Surrogate-model predictions

With estimated hybrid DFT (HSE06), we obtain for interstitial Co diffusion in zinc blende gallium(III) arsenide (+3 charge state) a migration barrier of 0.97 eV.
With estimated hybrid DFT (HSE06), we obtain for the Na-Ge pair (Na_{Si}–Ge_{Si}) in α-quartz silicon dioxide (space group P3221) a pair binding energy (positive if bound) for neutral pair from neutral constituents of 0.54 eV.
Calculations on Mg on B's site next to Sc on B's site in BN (space group F-43m) with ML-hybrid DFT (HSE06) (remark: shallow levels aren't counted) yield a (+1/0) level relative to the valence band maximum of 0.45 eV.
Calculations on the H-Mo pair (H_{i}–Mo_{In}) in bixbyite indium(III) oxide (space group Ia-3) with ML-estimated hybrid DFT (HSE06) (remark: shallow levels aren't counted) yield a (+3/+2) level relative to the valence band maximum of 1.98 eV.
With ML-hybrid DFT (HSE06), we obtain for the Li-Ca pair (Li_{Zn}–Ca_{Zn}) in wurtzite zinc(II) oxide (remark: shallow levels aren't counted) a (0/-1) level relative to the valence band maximum of 0.29 eV.
Calculations on As on N's site next to Si on Al's site in wurtzite AlN (space group P63mc) with ML-predicted hybrid DFT (HSE06) yield a pair binding energy (positive if bound) for As_{N} (q = 0) + Si_{Al} (q = +1) ⇌ (As_{N}–Si_{Al}) (q = +1) of 0.35 eV.
With ML-estimated DFT (r2SCAN), we obtain for Ni migration by the interstitial mechanism in HfO2 (space group P21/c) (monoclinic, charge +3) a migration barrier of 3.55 eV.
With ML-hybrid DFT (HSE06), we obtain for Se on O's site next to interstitial Ni in cubic Y2O3 (space group Ia-3) (remark: shallow levels aren't counted) a (+5/+4) level's depth below the conduction band minimum of 5.48 eV.
Calculations on the Au-Al pair (Au_{Si}–Al_{Si}) in diamond cubic silicon with estimated hybrid DFT (HSE06) (remark: shallow levels aren't counted) yield a (-1/-2) level relative to the valence band maximum of 1.09 eV.
Calculations on the vacancy-Na pair (Vac_{Ga}–Na_{Ga}) in hexagonal gallium(III) nitride with estimated hybrid DFT (HSE06) (remark: shallow levels aren't counted) yield a (+1/0) level's depth below the conduction band minimum of 2.3 eV.
Calculations on Sc on Al's site next to Si on Al's site in α-Al2O3 (space group R-3c) with estimated hybrid DFT (HSE06) (remark: shallow levels aren't counted) yield a (-1/-3) level relative to the valence band maximum of 7.75 eV.
With estimated hybrid DFT (HSE06), we obtain for the Cr-Sn pair (Cr_{i}–Sn_{Ga}) in β-gallium(III) oxide a pair binding energy (positive if bound) for Sn_{Ga} (q = +1) + Cr_{i} (q = +3) ⇌ (Sn_{Ga}–Cr_{i}) (q = +4) of -1.24 eV.
With estimated hybrid DFT (HSE06), we obtain for the Re-Ba pair (Re_{Zr}–Ba_{Zr}) in baddeleyite (zirconium dioxide) (remark: shallow levels aren't counted) a (+3/+1) level relative to the valence band maximum of 0.87 eV.
With estimated hybrid DFT (HSE06), we obtain for Co migration by the vacancy mechanism in SiC (space group P63mc) (4H, on Si's site, paired with a vacancy of Si, charge -1) a migration barrier of 4 eV.
Calculations on the N-H pair (N_{i}–H_{Si}) in zinc blende Si0.5Ge0.5 (space group F-43m) (modeled as an ordered alloy) with ML-estimated hybrid DFT (HSE06) (remark: shallow levels aren't counted) yield a (0/-1) level's depth below the conduction band minimum of 0.77 eV.
With ML-hybrid DFT (HSE06), we obtain for the Be-In pair (Be_{i}–In_{Ge}) in diamond-cubic germanium (space group Fd-3m) a pair binding energy (positive if bound) for Fermi energy at the valence band edge of 0.86 eV.
With surrogate hybrid DFT (HSE06), we obtain for the Fe-Na pair (Fe_{i}–Na_{Cu}) in cuprite (copper(I) oxide) a pair binding energy (positive if bound) for Na_{Cu} (q = 0) + Fe_{i} (q = 0) ⇌ (Na_{Cu}–Fe_{i}) (q = 0) of 0.09 eV.
Calculations on Nb migration by the vacancy mechanism in ZnS (space group F-43m) (zinc-blende, on Zn's site, paired with a vacancy of Zn, charge -2) with estimated DFT (r2SCAN) yield a migration barrier of 1.58 eV.
Calculations on Ti on Zn's site next to interstitial C in ZnTe (space group F-43m) with estimated hybrid DFT (HSE06) yield a pair binding energy (positive if bound) for Ti_{Zn} (q = 0) + C_{i} (q = -2) ⇌ (Ti_{Zn}–C_{i}) (q = -2) of 0.52 eV.
With ML-estimated hybrid DFT (HSE06), we obtain for the Cl-Y pair (Cl_{i}–Y_{Hf}) in zircon-type hafnium orthosilicate a pair binding energy (positive if bound) for Y_{Hf} (q = -1) + Cl_{i} (q = +1) ⇌ (Y_{Hf}–Cl_{i}) (q = 0) of 0.74 eV.
Calculations on Mn migration by the vacancy mechanism in CdTe (space group F-43m) (zinc-blende, on Cd's site, paired with a vacancy of Cd, charge -3) with ML-predicted DFT (r2SCAN) yield a migration barrier of 1.21 eV.